Calculated results with some random noise added

zinc-blende CdTe in F-43m, interstitial P (P_i) diffusion, singly negative
functional: approximate r2SCAN meta-GGA
remark: In r2SCAN, at the highest saddle, a mostly filled level lies 0.28 eV above the host's conduction edge, so with that method's gap the defect may not hold this charge there
migration barrier in all three dimensions: 0.57 eV

ordered crystalline InGaZnO4 in P2/m, interstitial K (K_i) diffusion, singly positive
functional: approximate r2SCAN meta-GGA
remark: r2SCAN's barrier changed by -0.36 eV from the smaller supercell to the larger, so it may not be converged in the cell's size; In r2SCAN a form with the displaced host atom further from the guest, or the host further rearranged, lies up to 0.2 eV below the lowest compact form
energy barrier for migration along [0 1 0]: 0.92 eV

tetragonal ZrO2 in P42/nmc, interstitial Zn (Zn_i) diffusion, net charge 0
functional: approximate r2SCAN meta-GGA
remark: The r2SCAN search in the smaller supercell gave a path whose top lies 0.3 eV above this path's highest saddle in that same cell; With this defect the whole of the smaller supercell can distort from the tetragonal structure, and fall in r2SCAN by 1.5 eV; The lowest form's or the saddle's largest moves, in the smaller cell and then in HSE06, add up to over 0.8 Å, so HSE06's value is less sure
Em in the (0 0 1) plane: 1.2 eV

diamond-cubic Ge in Fd-3m, Ge-vacancy-assisted migration of Ge-site Te, doubly negative
functional: approximate r2SCAN meta-GGA
migration barrier in all three dimensions: 1.24 eV

tetragonal SrTiO3 in I4/mcm, interstitial Sb (Sb_i) diffusion, triply positive
functional: approximate HSE06 hybrid DFT
remark: At the highest saddle the closed shell isn't the lowest electronic state
migration barrier in all three dimensions: 2.94 eV

orthorhombic Si2N2O in Cmc21, interstitial Ag (Ag_i) diffusion, net charge 0, unpaired electrons: 1
functional: approximate HSE06 hybrid DFT
energy barrier for migration along [0 0 1]: 1.01 eV

SnO2 in P42/mnm, Ar migration by the interstitial mechanism, rutile, charge 0
functional: approximate r2SCAN meta-GGA
energy barrier for migration along [0 0 1]: 0.15 eV

bulk 2H-MoS2 in P63/mmc, interstitial Fe (Fe_i) diffusion, net charge 0, unpaired electrons: 2
functional: approximate r2SCAN meta-GGA
remark: By the program's test, r2SCAN's top is a crossing of two electronic states, and not a smooth saddle; In r2SCAN, at the highest saddle, 1.0 electrons are in levels that lie above the host's conduction edge or under 0.15 eV below it, so they may be the host's, and the defect may not hold this charge there
Em in the (0 0 1) plane: 0.41 eV

zircon-type ZrSiO4 in I41/amd, interstitial Zn (Zn_i) diffusion, doubly positive
functional: approximate r2SCAN meta-GGA
energy barrier for migration along [0 0 1]: 0.38 eV

bulk 2H-WSe2 in P63/mmc, interstitial Cr (Cr_i) diffusion, singly positive, unpaired electrons: 5
functional: approximate HSE06 hybrid DFT
Em in the (0 0 1) plane: 0.61 eV

ordered ferroelectric Hf0.5Zr0.5O2 in Pc, interstitial Br (Br_i) diffusion, singly negative
functional: approximate r2SCAN meta-GGA
remark: In r2SCAN a form with the displaced host atom further from the guest, or the host further rearranged, lies up to 0.6 eV below the lowest compact form
energy barrier for migration along [1 0 0]: 0.77 eV

Al2O3 in R-3c, Y migration by the vacancy mechanism, corundum, on Al's site, paired with a vacancy of Al, charge -3
functional: approximate r2SCAN meta-GGA
migration barrier in all three dimensions: 2.27 eV

GaAs in F-43m, Ge migration by the interstitial mechanism, zinc-blende, charge +2
functional: approximate HSE06 hybrid DFT
migration barrier in all three dimensions: 1.7 eV